a-Se-Si-Te-S (28 at.% Si, 15 at.% Te and 12 at.% S, balance Se) was studied in ML-r2SCAN+D3 (remark: a learned potential made the glass), where its formation energy equals -0.3 eV/atom.

rhombohedral NiTiPo3 (R3c, #161) was studied in ML-r2SCAN+rVV10, where its predicted band gap equals 0.0 eV.